{"formula": "orthorhombic VTcSi4(010) slab", "sg": "Cmmm", "xc": "ML-RPBE", "RPBE-calculated adsorption energy E_ads for CO [eV]": -1.3}
{"formula": "tetragonal La2Ni3RuAs4(112) slab", "sg": "P-4m2", "xc": "an ML model of the study of adsorption in HSE06 (starting from r²SCAN's structures)", "E_ads of OH (HSE06) [eV]": -0.7}
{"formula": "Zn4BeSi2O8(O2)", "sg": "P21", "case": "(001) surface", "xc": "an ML model of the study of adsorption in HSE06 (starting from r²SCAN's structures)", "adsorption energy E_ads of H at the HSE06 level [eV]": -0.8}
{"formula": "orthorhombic UCo2Ga(001) slab", "sg": "Pmma", "xc": "ML-RPBE", "Ead of H using RPBE [eV]": -0.1}
{"formula": "cubic CuCdP(210) slab", "sg": "F-43m", "xc": "ML-r2SCAN", "E_ads of CO (r2SCAN) [eV]": -0.7}
{"formula": "tetragonal Ta2RuPt(112) slab", "sg": "P4/mmm", "xc": "an ML model of the study of adsorption in HSE06 (starting from r²SCAN's structures)", "adsorption energy E_ads of F at the HSE06 level [eV]": -2.0}
{"formula": "triclinic PrBTeSe(1-11) slab", "sg": "P1", "xc": "ML-r2SCAN", "r2SCAN-calculated chlorine adsorption energy ΔE_Cl [eV]": -1.6}
{"formula": "cubic TcMn7(111) slab", "sg": "Fm-3m", "xc": "ML-r2SCAN", "E_ads of NH3 (r2SCAN) [eV]": -1.0}
{"formula": "hexagonal TiAu3(0001) slab", "sg": "P63/mmc", "xc": "ML-RPBE", "Ead of C using RPBE [eV]": 3.2}
{"formula": "orthorhombic palladium triphosphide(121) slab", "sg": "Imm2", "xc": "ML-RPBE", "RPBE-calculated adsorption energy E_ads for OOH [eV]": 3.4}
{"formula": "cubic SrYB12(331) slab", "sg": "Fm-3m", "xc": "ML-RPBE", "Ead of O using RPBE [eV]": -1.8}
{"formula": "trigonal Ba4PtTi3O12(10-10) slab", "sg": "P3m1", "xc": "an ML model of the study of adsorption in HSE06+D4 (starting from r²SCAN+rVV10's structures)", "HSE06+D4 adsorption energy of oxygen [eV]": 2.3}
{"formula": "monoclinic YAsP4(100) slab", "sg": "P21/m", "xc": "an ML model of the study of adsorption in HSE06 (starting from r²SCAN+rVV10's structures)", "adsorption energy E_ads of O at the HSE06 level [eV]": -0.2}
{"formula": "tetragonal LuNbMo6RhW(102) slab", "sg": "P4/mmm", "xc": "ML-r2SCAN", "E_ads of CO (r2SCAN) [eV]": -2.7}
{"formula": "orthorhombic RhHgCd(111) slab", "sg": "Pmmm", "xc": "ML-RPBE", "Ead of N using RPBE [eV]": 1.0}
{"formula": "tetragonal AgAu14Sn(101) slab", "sg": "P4/mmm", "xc": "ML-RPBE", "RPBE-calculated adsorption energy E_ads for OH [eV]": 0.8}
{"formula": "In3Al", "sg": "Pmmn", "case": "(001) surface", "xc": "ML-r2SCAN", "r2SCAN-calculated hydrogen adsorption energy ΔE_H [eV]": 0.4}
{"formula": "orthorhombic LiTiO2(011) slab", "sg": "Imma", "xc": "an ML model of the study of adsorption in HSE06+D4 (starting from r²SCAN+rVV10's structures)", "HSE06+D4 adsorption energy of oxygen [eV]": -1.5}
{"formula": "orthorhombic Y3Ta18Nb3Co5Cd(111) slab", "sg": "Cmm2", "xc": "an ML model of the study of adsorption in HSE06 (starting from r²SCAN+rVV10's structures)", "E_ads of CO (HSE06) [eV]": -3.2}
{"formula": "Sc", "sg": "Fm-3m", "case": "(111) surface", "xc": "an ML model of the study of adsorption in HSE06+D4 (starting from r²SCAN's structures)", "HSE06+D4 adsorption energy of sulfur [eV]": -3.9}
{"formula": "Ga3C2N", "sg": "Immm", "case": "(010) surface", "xc": "an ML model of the study of adsorption in HSE06+D4 (starting from r²SCAN's structures)", "HSE06+D4 adsorption energy of chlorine [eV]": -1.1}
{"formula": "MoFe14Ge", "sg": "Cmmm", "case": "(130) surface", "xc": "ML-r2SCAN", "r2SCAN-calculated hydrogen adsorption energy ΔE_H [eV]": -0.9}
{"formula": "CaZnIn5", "sg": "P4/mmm", "case": "(113) surface", "xc": "ML-RPBE", "Ead of O using RPBE [eV]": -0.2}
{"formula": "rhombohedral GaAlO3(10-14) slab", "sg": "R-3c", "xc": "an ML model of the study of adsorption in HSE06+D4 (starting from r²SCAN's structures)", "energy of adsorption of CO from the D4-corrected HSE06 hybrid functional [eV]": -0.8}
{"formula": "hexagonal dimanganese phosphide(11-20) slab", "sg": "P63cm", "xc": "ML-RPBE", "RPBE-calculated adsorption energy E_ads for COOH [eV]": -1.1}
{"formula": "orthorhombic Ca3LaSc6Mn2Sn4(021) slab", "sg": "Pmm2", "xc": "an ML model of the study of adsorption in HSE06 (starting from r²SCAN's structures)", "adsorption energy E_ads of Cl at the HSE06 level [eV]": -3.1}
{"formula": "cubic titanium carbide(100) slab", "sg": "Fm-3m", "xc": "ML-RPBE", "RPBE-calculated adsorption energy E_ads for OH [eV]": 0.3}
{"formula": "tetragonal LaRhSb(100) slab", "sg": "I41md", "xc": "ML-RPBE", "RPBE-calculated adsorption energy E_ads for OH [eV]": -1.2}
{"formula": "hexagonal Hf3ZrAl8(0001) slab", "sg": "P6222", "xc": "ML-RPBE", "Ead of S using RPBE [eV]": -2.4}
{"formula": "orthorhombic YSc2Fe(114) slab", "sg": "Pnma", "xc": "ML-r2SCAN", "r2SCAN-calculated hydrogen adsorption energy ΔE_H [eV]": -1.2}
{"formula": "hexagonal Rb3Mo15Te17(10-10) slab", "sg": "P63/m", "xc": "ML-r2SCAN", "r2SCAN-calculated sulfur adsorption energy ΔE_S [eV]": -0.2}
{"formula": "Gd2Al3Au7", "sg": "C2/m", "case": "(101) surface", "xc": "an ML model of the study of adsorption in HSE06 (starting from r²SCAN's structures)", "adsorption energy E_ads of S at the HSE06 level [eV]": -1.9}